Estimates, from a fitted model

Columns: ML-estimated elastic constant C11 [gigapascals]; ML-estimated elastic modulus [GPa]; ML-estimated Debye temperature θ_D [K]; ML-estimated enthalpy of formation from the elements [eV/atom]
ReRb2I6: 18.9 15.8 100 -0.8
Mo2GeO8: 127 82 370 -1.9
Sn12Ru4La: 171 121 260 -0.29
Pt2CoAl (space group Fm-3m, no. 225): 269 227 310 -0.62
Pb0.15K0.85VH2O4 (space group I-42d, no. 122): 56 34.9 300 -1.8
Al3Si: 124 85 430 -0.02
Bi12Co4Nd (space group Im-3, no. 204): 112 76 170 -0.08
Si0.01Ge0.99: 120 116 370 -0.03